## rhombohedral sodium samarium telluride NaSmTe2 (space group R-3m)
ML-DFT (r2SCAN) results
ion-clamped dielectric constant (r²SCAN): 6.71

## rhombohedral CdAl4As4Se (space group R3m), N_Se defect, optimal growth conditions for forming the defect
ML-r2SCAN with HSE06 band edges results
remark: further charges may be stable
energy of defect formation with the Fermi level at the gap centre: 2.20 eV